crystal & symmetry & functional & incompressibility [GPa] \\
\hline
orthorhombic Ca$_{4}$Ni$_{6}$Bi$_{3}$Sb$_{3}$ & Immm & ML-r2SCAN meta-GGA & 73 \\